Approximate values: calculated results with some random noise added.

The table lists the approximate HSE06 pair binding energy (positive means attraction) for neutral defects for the fluorine-titanium pair (F(i)–Ti(Zr)) in monoclinic zirconium(IV) oxide (#14) (remark: the host may rearrange around Ti_Zr–F_i(0); Ti_Zr–F_i can rearrange into a lower defect; the host may rearrange around F_i(0); F_i can rearrange into a lower defect) as 0.35 eV.
The approximate r2SCAN+rVV10 with HSE06 band edges result for the conduction-band offset (PtTeS minus arsenene) of 1L-PtTeS/1L-arsenene is -1.16 eV.
Next is Zr migration by the vacancy mechanism in Al (Fm-3m, fcc, on Al's site, paired with a vacancy of Al), where approximate r2SCAN puts the highest transition state energy for dopant hopping at 2.3 eV.
Our approximate r2SCAN+rVV10 with HSE06 band edges estimate of the conduction-band offset (InSe minus PtTeS) for 1L-InSe/1L-PtTeS is about 1.38 eV.
In the case of interstitial Cu at the In0.5Ga0.5As/InP(001) interface (areal density 1.43 × 10¹⁴ cm⁻²), the relative energy of an interstitial in the bulk of In0.5Ga0.5As (main interface site as zero) from approximate HSE06 is -0.08 eV.
If you need the valence-band offset (Mo0.25W0.75S2 minus PtSTe) for 1L-PtSTe/1L-Mo0.25W0.75S2 (remark: this method failed a lab check: barrier for holes), approximate r2SCAN+rVV10 with HSE06 band edges gives -1.05 eV.
Turning to an interfacial N_Ge or N_Si defect in the Si0.5Ge0.5/Si(111) heterostructure (areal density 1.95 × 10¹⁴ cm⁻²) (remark: another sort of site lies lower; the alloy is an ordered stand-in), the approximate HSE06 energy on the substitutional site in the interior of Si relative to the main interface site amounts to 0.2 eV.
Going by approximate r2SCAN, the highest transition state energy for dopant hopping for vacancy-mediated cobalt diffusion on the tantalum sublattice in rock salt tantalum(IV) carbide (remark: The search reached its limit of time before it had tried every likely hop, so a lower path is likelier than usual; The lowest form has the vacancy as far from the guest as the definition allows, so they may repel, and be kept together only by the definition) should be about 1.45 eV.
With the approximate PBE0 functional, the pair binding energy (positive means attraction) for N(O)′ + Ti(Hf)′ → (N(O)–Ti(Hf))′′ for the titanium-nitrogen pair (Ti(Hf)–N(O)) in monoclinic hafnium(IV) oxide (#14) works out to -0.27 eV.
Property: unrelaxed work of separation; system: Ta3Zr/SiO2 (remark: a learned potential made the glass); approximate r2SCAN value: about 2.27 J/m^2.
[approximate r2SCAN+rVV10 with HSE06 band edges] The valence-band offset (HfSeS minus PtSeS) for 1L-PtSeS/1L-HfSeS (remark: this method failed a lab check: barrier for holes) is 0.6 eV.
What does approximate HSE06 give for the pair binding energy (positive means attraction) for E_F = E_v + E_g/2 of the phosphorus-germanium pair (P(N)–Ge(Ga)) in wurtzite gallium mononitride? 0.25 eV.
